Surrogate-model predictions

[surrogate r2SCAN+rVV10] NiSi2(111)/YB2(10-11) interface: work of separation = 2.28 J/m²
[surrogate r2SCAN+rVV10] RbDyS2(10-14)/ZnSnSb2(110) interface: work of separation = 0.58 J/m²
[surrogate r2SCAN+rVV10] P63/mmc Ta3AlC2(0001) on C2/c CaAl4O7(110) (remark: this method failed a lab check: work of separation): work of separation = 2.04 J/m²
[surrogate r2SCAN+rVV10] Ta2C(01-11)/IrGe(001) interface: work of separation = 3.63 J/m²